Machine-learning estimates for possibly hypothetical materials (not first-principles results).

compound, symmetry, theory, modulus of elasticity in shear [GPa]
Te2Br, C2/m, ML-r2SCAN+D4, 8.6